Estimated by a model fitted to DFT

ML-estimated HSE06 run on m-HfO2, N_i defect paired with Al at a site normally held by Hf at nearest-neighbour distance finished: pair binding energy (Al_Hf(-1) + N_i(+1) → Al_Hf–N_i(0)) = 1.38 eV
estimated HSE06 run on diamond cubic Si in Fd-3m, chlorine atom at an interstitial site next to an extra, interstitial oxygen atom finished: binding energy at E_F = the valence band's top = 0.72 eV
ML-predicted HSE06 run on zinc-blende ZnSe, Ge_Zn-Re_Zn pair finished: complex binding energy, Ge_Zn(0) + Re_Zn(-1) → Ge_Zn–Re_Zn(-1) = 0.29 eV
ML-predicted HSE06 run on bulk 2H-WS2, interstitial beryllium paired with an O_i interstitial finished: binding energy for E_F pinned at the valence band's top = -0.01 eV
estimated HSE06 run on alpha-Al2O3 in R-3c, nearest-neighbor pair of a missing Al atom and a K_Al substitution (remark: shallow levels aren't counted) finished: ε(-3/-5) − E_V = 3.2 eV
ML-estimated HSE06 run on bixbyite In2O3, nearest-neighbour pair of interstitial H and an interstitial N atom (remark: shallow levels aren't counted) finished: (+4/+3) level measured from the valence band maximum = 0.09 eV
surrogate HSE06 run on zircon (ZrSiO4), interstitial F paired with Zn occupying one Zr site at nearest-neighbour distance finished: energy lowering upon pairing, Zn_Zr(0) + F_i(0) → Zn_Zr–F_i(0) = 1.33 eV
ML-estimated HSE06 run on cubic GaSb, first-neighbour pair formed by the Si_Ga substitutional defect and substitutional Cl on the Sb site (remark: shallow levels aren't counted) finished: ε(+2/+1) above the valence band maximum = 0.06 eV
estimated r2SCAN run on AlAs in F-43m, Si on the Al site paired with a Al vacancy, q = -2, zinc-blende finished: long-range migration barrier = 2.35 eV
ML-estimated HSE06 run on 4H-SiC in P63mc, complex of a nitrogen atom occupying a carbon site and an extra, interstitial manganese atom finished: binding energy of the neutral pair = 1.01 eV
surrogate HSE06 run on Ga2O3 in C2/m, H migration by the interstitial mechanism, β-phase, charge -1 finished: kinetic barrier to long-range diffusion = 1 eV
surrogate DFT-HSE06 run on α-quartz SiO₂ in P3₂21, complex formed by interstitial vanadium and fluorine replacing oxygen finished: binding energy (positive if they attract) (between neutral defects) = 3.01 eV
ML-predicted HSE06 run on HfZrO4 in Pc, Ga on Hf's site next to K on Hf's site, an ordered alloy finished: binding energy for all-neutral constituents = 1.68 eV
ML-HSE06 run on wurtzite ZnO, H_i-Li_i complex (remark: shallow levels aren't counted) finished: transition level above valence band (+2/0) = 2.52 eV
ML-HSE06 run on germanium, extra Be atom between lattice sites as a nearest neighbour of Ag substituting for Ge finished: E_B (neutral) = 1.74 eV
ML-predicted HSE06 run on zinc-blende GaP, Ni on Ga's site next to interstitial F finished: binding energy (positive if they attract) (Ni_Ga(-1) + F_i(-1) → Ni_Ga–F_i(-2)) = -0.2 eV
surrogate HSE06 run on h-BN in P63/mmc, Ag occupying one B site as a nearest neighbour of B substituting for N finished: binding energy (positive if they attract) (Ag_B(+1) + B_N(+1) → Ag_B–B_N(+2)) = 5.11 eV
ML-predicted HSE06 run on w-AlN, one Cr atom in an interstitial position adjacent to the Si_Al substitutional defect finished: defect-pair binding energy for Si_Al(+1) + Cr_i(+1) → Si_Al–Cr_i(+2) = -0.48 eV
surrogate HSE06 run on diamond, Ni(i)(+1) finished: migration barrier = 0.46 eV
surrogate HSE06 run on wurtzite BeO, zirconium substituting for beryllium beside hafnium in place of one beryllium atom (remark: shallow levels aren't counted) finished: transition level above valence band (+2/+1) = 6.03 eV
surrogate HSE06 run on α-SnO in P4/nmm, Ba_Sn-Li_Sn pair finished: charge-conserving binding energy for Ba_Sn(0) + Li_Sn(-1) + h⁺ → Ba_Sn–Li_Sn(0) = 0.4 eV
estimated r2SCAN run on hafnon, HfSiO4, Mn(i), q = 0 finished: kinetic barrier to long-range diffusion = 0.49 eV
ML-HSE06 run on monoclinic ZrO2, substitutional Se on the O site as a nearest neighbour of Na substituting for Zr (remark: shallow levels aren't counted) finished: ε(+3/+1) above the valence band maximum = 1.08 eV
surrogate HSE06 run on beta-Si3N4 in P63/m, C on N's site next to Y on Si's site finished: neutral-state association energy = 1.24 eV